Formula, Symmetry, Functional, Interband imaginary permittivity ε″ at 1.5 eV
LuHf2TiV2Si3, Pmm2, ML-DFT (r2SCAN), 26.1